# ML estimates (not first-principles results)

crystal & space group & system & method & E_mig [eV] \\
\hline
rhombohedral La3GdO6 & R-3 & O_i migration, ion charge: -2, path: the easiest & ML-HSE06 on a learned potential's paths & 1.1 \\
trigonal SnTe2 & P-3m1 & migration of the Te vacancy, path: the easiest & ML-r²SCAN+rVV10 on a learned potential's paths & 0.8 \\
cubic InN & F-43m & migration of the N vacancy, ion charge: -3, path: the easiest & ML-r²SCAN on a learned potential's paths & 2.0 \\
orthorhombic InGaN2 & Pna21 & migration of the Ga vacancy, ion charge: 3, path: the easiest & ML-HSE06 on a learned potential's paths & 2.5 \\